Estimates for ideal, clean interfaces

CaZnF4(101) covered by body-centered cubic W(110) by estimated r2SCAN+rVV10 (remark: this method failed a lab check: work of separation) => work of separation 1.43 J/m²
YbIn(100) covered by ZrTe(11-20) by estimated r2SCAN+rVV10 => work of separation 1.73 J/m²
cubic GeTe(110) covered by K3AuO(110) by estimated r2SCAN+rVV10 => work of separation 0.43 J/m²
WSi2(110) covered by PtIn2(111) by estimated r2SCAN+rVV10 => work of separation 2.01 J/m²